Pm-3m Gd$_3$La displays an ML-estimated Debye temperature of 160 kelvins.
Cr$_5$Fe$_2$Te$_9$Se$_4$ displays an ML-estimated thermal conductivity κ of 0.74 W/m·K.
CaLiP displays an ML-estimated formation enthalpy of -1.14 eV per atom.
Zr$_2$Ti$_3$Ge$_3$N$_2$ (Fm-3m) displays an ML-estimated Poisson's ratio of 0.28.
LaMg$_2$TaO$_6$ (I4/m) displays an ML-estimated low-frequency dielectric constant of 20.9.
YO$_{13}$ displays an ML-estimated mean atomic volume of 16.30 Å³/atom.
SnHf$_{0.95}$Ge$_{0.05}$S$_3$ displays an ML-estimated band gap of 1.12 eV.
GaAs$_{0.96}$Bi$_{0.04}$ displays an ML-estimated band gap of 0.13 eV.
AgErSO displays an ML-estimated thermal conductivity κ of 1.09 W/m·K.